Estimated by a model fitted to DFT

Task: estimate the surrogate r²SCAN+rVV10 result for trigonal TiTe₂(0001) with a hexagonal Mg(10-10) overlayer.
Answer: W_sep 0.83 J/m²

Q: What does surrogate r²SCAN+rVV10 give for orthorhombic LaAsTe(001) with an orthorhombic NiGe(001) overlayer (remark: this method failed a lab check: work of separation)?
A: The W_sep is 1.24 J/m².

Q: What does surrogate r²SCAN+rVV10 give for tetragonal V₃S(110) with a cubic HfRu(110) overlayer?
A: The W_sep is 3.51 J/m².

Q: What does surrogate r²SCAN+rVV10 give for cubic Co₂FeGa(111) with a monoclinic Ir₄Si₅(001) overlayer?
A: The W_sep is 4.59 J/m².

Q: What does surrogate r²SCAN+rVV10 give for tetragonal TaP(001) with a cubic YPo(100) overlayer?
A: The W_sep is 2.09 J/m².

Q: What does surrogate r²SCAN+rVV10 give for the orthorhombic perovskite-type YAlO₃(010)/Ce(111) interface (remark: this method failed a lab check: a work of adhesion's change between two substrates)?
A: The W_sep is 2.99 J/m².

Task: estimate the surrogate r²SCAN+rVV10 result for monoclinic Nb₂Se₃(10-1) with a trigonal Zr₅Te₆(11-20) overlayer.
Answer: W_sep 0.94 J/m²

Task: estimate the surrogate r²SCAN+rVV10 result for trigonal AgScSe₂(0001) with a trigonal ZrSe₂(0001) overlayer.
Answer: W_sep 0.65 J/m²

Task: estimate the surrogate r²SCAN+rVV10 result for Fddd Sc2Te3(001) on Fd-3m Ge(110).
Answer: W_sep 1.19 J/m²

Task: estimate the surrogate r²SCAN+rVV10 result for monoclinic Ca₃WO₆(001) with a cubic RbF(100) overlayer.
Answer: W_sep 1.09 J/m²

Q: What does surrogate r²SCAN+rVV10 give for orthorhombic NiSi(001) with a tetragonal Ni₃P(100) overlayer?
A: The W_sep is 3.37 J/m².

Q: What does surrogate r²SCAN+rVV10 give for trigonal GaAsO₄(01-12) with a tetragonal InBi(001) overlayer (remark: this method failed a lab check: work of separation)?
A: The W_sep is 0.47 J/m².

Task: estimate the surrogate r²SCAN+rVV10 result for Pnma TiB(101) on P42/ncm AuBr(001) (remark: this method failed a lab check: work of separation).
Answer: W_sep 2.62 J/m²

Q: What does surrogate r²SCAN+rVV10 give for Ni(111) on PdSi(011) (MnP structure) (remark: this method has passed no lab check, and failed one on pairs that react)?
A: The W_sep is 3.63 J/m².

Task: estimate the surrogate r²SCAN+rVV10 result for cubic Cs₂TeBr₆(111) with an orthorhombic Cu₂SnTe₃(101) overlayer (remark: this method failed a lab check: work of separation).
Answer: W_sep 0.26 J/m²

Q: What does surrogate r²SCAN+rVV10 give for orthorhombic CaPtO₃(001) with a hexagonal NbSe₂(0001) overlayer (remark: this method failed a lab check: work of separation)?
A: The W_sep is 0.48 J/m².

Q: What does surrogate r²SCAN+rVV10 give for P63/mmc Tc(10-11) on Fm-3m Co2MnSi(110)?
A: The W_sep is 4.94 J/m².

Task: estimate the surrogate r²SCAN+rVV10 result for orthorhombic Pd₃S(111) with a tetragonal IrO₂(101) overlayer.
Answer: W_sep 2.13 J/m²

Q: What does surrogate r²SCAN+rVV10 give for cubic RhSi(100) with an orthorhombic Pd₃S(110) overlayer?
A: The W_sep is 2.94 J/m².

Q: What does surrogate r²SCAN+rVV10 give for the calcium hexaboride-type YB₆(111)/Fe(110) interface (remark: this method has passed no lab check, and failed one on pairs that react)?
A: The W_sep is 3.15 J/m².

Task: estimate the surrogate r²SCAN+rVV10 result for Ce(111) on B-ended YB2(0001) (aluminium diboride structure) (remark: this method has passed no lab check, and failed one on pairs that react).
Answer: W_sep 5.7 J/m²

Q: What does surrogate r²SCAN+rVV10 give for cubic PrHg(100) with a cubic Nb₃Te(111) overlayer?
A: The W_sep is 2.75 J/m².

Q: What does surrogate r²SCAN+rVV10 give for tetragonal TiAlN₂(001) [rock salt (100)] with a cubic Au(110) overlayer?
A: The W_sep is 2.12 J/m².

Q: What does surrogate r²SCAN+rVV10 give for the MnP-type PtSi(011)/Pb(111) interface (remark: this method has passed no lab check, and failed one on pairs that react)?
A: The W_sep is 1.34 J/m².